Neural-network predictions for possibly hypothetical materials:

[ML-DFT-r2SCAN] YNb3O6 in P6_3/mcm: r2SCAN gap without the coupling = 1.40 eV
[ML-DFT-r2SCAN] MnPd5Au2 in I4/mmm: density = 13.0 g/cm³
[ML-r²SCAN+rVV10] Sc3RuSe in P2_1/m: largest spin moment within a sphere = 0.20 μB
[ML-DFT-r2SCAN] CuTe in P63/mmc: reflectance (550 nm) = 44.2 %
[ML-r²SCAN+U] Lu3GeO6 in R-3: estimated band gap with spin-orbit coupling = 2.86 eV
[ML-DFT-r2SCAN] La2Pd4InSn3 in P-4m2: density = 8.59 g/cm³
[ML-DFT-r2SCAN] Mn3Pt4Rh in I4/mmm: elastic constant (C66) = 125.0 GPa
[ML-r²SCAN+rVV10] K2NaIrBr6 in R-3: density = 4.37 g/cm³
[ML-r²SCAN+rVV10] CrB31N32 in Imm2: net moment = 0.025 μB per atom
[ML-r²SCAN+rVV10] Na3AgTh2Te6 in P31: electron density of states mass = 1.82 m_e
[ML-DFT-HSE06] ZnSb2S4 in Fd-3m: reflectance below the gap = 0.260
[ML-DFT-r2SCAN] PdRh2Zn5 in Fmmm: states at Fermi level with spin-orbit coupling = 0.269 per eV per atom